{"formula": "melt-quenched amorphous Ge–Te–Se–S (45 at.% Ge, 18 at.% Te, 23 at.% Se and 14 at.% S)", "xc": "ML-r2SCAN with HSE06's shift", "remark": "a learned potential made the glass; this method failed a lab check", "estimated optical band gap (Tauc) [eV]": 0.8}
{"formula": "melt-quenched amorphous Ge–Te–S (8 at.% Ge, 69 at.% Te and 23 at.% S)", "xc": "ML-r2SCAN with HSE06's shift", "remark": "a learned potential made the glass; this method failed a lab check", "estimated optical band gap (Tauc) [eV]": 0.6}
{"formula": "melt-quenched amorphous Al–Ag–S (25 at.% Al, 11 at.% Ag and 64 at.% S)", "xc": "ML-r2SCAN with HSE06's shift", "remark": "a learned potential made the glass; this method failed a lab check", "estimated optical band gap (Tauc) [eV]": 2.6}
{"formula": "amorphous Sb96Mg4 oxide", "xc": "ML-r2SCAN with HSE06's shift", "remark": "a learned potential made the glass; this method failed a lab check", "estimated optical band gap (Tauc) [eV]": 2.9}
{"formula": "melt-quenched amorphous Si-Zr-Al-O-N (cation ratio Si:Zr:Al = 57:28:15, N/(N+O) = 0.51)", "xc": "ML-r2SCAN with HSE06's shift", "remark": "a learned potential made the glass; this method failed a lab check", "estimated optical band gap (Tauc) [eV]": 3.7}
{"formula": "amorphous Al38Ge31La20Bi11 oxide", "xc": "ML-r2SCAN with HSE06's shift", "remark": "a learned potential made the glass; this method failed a lab check", "estimated optical band gap (Tauc) [eV]": 4.7}
{"formula": "melt-quenched amorphous BWYOx (B:W:Y = 65:31:4)", "xc": "ML-r2SCAN with HSE06's shift", "remark": "a learned potential made the glass; this method failed a lab check", "estimated optical band gap (Tauc) [eV]": 4.4}
{"formula": "melt-quenched amorphous Si-B-O-N (cation ratio Si:B = 57:43, N/(N+O) = 0.1)", "xc": "ML-r2SCAN with HSE06's shift", "remark": "a learned potential made the glass; this method failed a lab check", "estimated optical band gap (Tauc) [eV]": 6.3}
{"formula": "melt-quenched amorphous TaPbAlOx (Ta:Pb:Al = 74:19:7)", "xc": "ML-r2SCAN with HSE06's shift", "remark": "a learned potential made the glass; this method failed a lab check", "estimated optical band gap (Tauc) [eV]": 4.4}
{"formula": "a-Ta–As–Sb (63 at.% Ta, 10 at.% As and 27 at.% Sb)", "xc": "ML-r2SCAN with HSE06's shift", "remark": "a learned potential made the glass; this method failed a lab check", "estimated optical band gap (Tauc) [eV]": 2.4}
{"formula": "amorphous Si32Ge9Se42Te17", "xc": "ML-r2SCAN with HSE06's shift", "remark": "a learned potential made the glass; this method failed a lab check", "estimated optical band gap (Tauc) [eV]": 1.6}
{"formula": "melt-quenched amorphous Zr-Si-O-N (cation ratio Zr:Si = 88:12, N/(N+O) = 0.5)", "xc": "ML-r2SCAN with HSE06's shift", "remark": "a learned potential made the glass; this method failed a lab check", "estimated optical band gap (Tauc) [eV]": 3.1}